Machine-learning estimates, not calculations

Task: estimate the surrogate DFT-HSE06 result for a P–H defect pair (P_Hf–H_i) in o-HfO2 (space group Pca21).
Answer: pair binding energy for P_Hf¹⁺ + H_i¹⁻ ⇌ (P_Hf-H_i)⁰ (positive means attraction) 1.91 eV

Task: estimate the ML-DFT-HSE06 result for C on Si's site next to Pt on C's site in 4H-SiC (space group P63mc).
Answer: pair binding energy for n-type limit, E_F = E_c (positive means attraction) 2.02 eV

Task: estimate the surrogate DFT-HSE06 result for a C–Na defect pair (C_O–Na_i) in sapphire (Al2O3) (remark: shallow levels aren't counted).
Answer: (1+/0) defect level above the top of the valence band 3.18 eV